Machine-learning estimates, not calculations

We ran ML-predicted r2SCAN+rVV10 on an orthorhombic ScAlN2(100) [wurtzite (11-20)]/orthorhombic SrZnO2(001) stack and found that its interfacial work of separation is 2.2 J/m^2.
We ran ML-predicted r2SCAN+rVV10 on an orthorhombic PtSi(011)/orthorhombic ScGe(111) stack and found that its interfacial work of separation is 2 J/m^2.
When a tetragonal CuAu(001)/hexagonal BaAg5(11-21) stack is calculated with ML-predicted r2SCAN+rVV10, the interfacial work of separation is 2.4 J/m^2.
We ran ML-predicted r2SCAN+rVV10 on P-31m PbSb2O6(10-11) on R-3m B6O(01-12) and found that its interfacial work of separation is 3 J/m^2.
We ran ML-predicted r2SCAN+rVV10 on a cubic GeTe(100)/tetragonal MgF2(100) stack and found that its interfacial work of separation is 0.2 J/m^2.
When Fm-3m Ir(100) on P63/mmc Ru(10-10) is calculated with ML-predicted r2SCAN+rVV10, the interfacial work of separation is 6.3 J/m^2.
When Fm-3m Pd(110) on Fm-3m Ni(100) is calculated with ML-predicted r2SCAN+rVV10, the interfacial work of separation is 3.7 J/m^2.
We ran ML-predicted r2SCAN+rVV10 on a rhombohedral PdCoO2(0001)/hexagonal Be(10-10) stack and found that its interfacial work of separation is 5.4 J/m^2.
We ran ML-predicted r2SCAN+rVV10 on a cubic TiRu(110)/cubic Laves phase NdPt2(110) stack and found that its interfacial work of separation is 3.9 J/m^2.
When a hexagonal Nb2GaC(0001)/cubic Laves phase HfMo2(110) stack is calculated with ML-predicted r2SCAN+rVV10, the interfacial work of separation is 4.7 J/m^2.
We ran ML-predicted r2SCAN+rVV10 on a cubic LiI(110)/tetragonal SnF4(001) stack and found that its interfacial work of separation is 0.3 J/m^2.
We ran ML-predicted r2SCAN+rVV10 on Fd-3m TiW(110) [bcc (110)] on Cmc21 Sr2Nb2O7(010) (remark: this method failed a lab check: work of separation) and found that its interfacial work of separation is 2.3 J/m^2.
When P63/mmc YSF(0001) on P-3m1 CaMg2N2(0001) is calculated with ML-predicted r2SCAN+rVV10, the interfacial work of separation is 1 J/m^2.
We ran ML-predicted r2SCAN+rVV10 on P4/mmm NbRu(111) on P6322 Ni3N(11-21) and found that its interfacial work of separation is 4.3 J/m^2.
We ran ML-predicted r2SCAN+rVV10 on a rhombohedral CdCN2(01-12)/tetragonal BiOF(001) stack and found that its interfacial work of separation is 0.5 J/m^2.
We ran ML-predicted r2SCAN+rVV10 on Cmcm ZrSi(001) on I4/m CsAgO(101) (remark: this method failed a lab check: work of separation) and found that its interfacial work of separation is 1.5 J/m^2.
We ran ML-predicted r2SCAN+rVV10 on a hexagonal Re(10-10)/cubic AgBr(100) stack (remark: this method failed a lab check: work of separation) and found that its interfacial work of separation is 1.6 J/m^2.
When I4/mmm TiGa3(112) on Pm-3m HoHg(110) is calculated with ML-predicted r2SCAN+rVV10, the interfacial work of separation is 2.3 J/m^2.